β-Ga₁.₅Al₀.₅O₃/β-Al₁.₂₅In₀.₅Ga₀.₂₅O₃ heterojunction on a (001) β-Ga₂O₃ substrate / an ML model of a dielectric-dependent hybrid+SOC (remark: this method failed a lab check) / hole barrier from the first layer into the second: 0.12 eV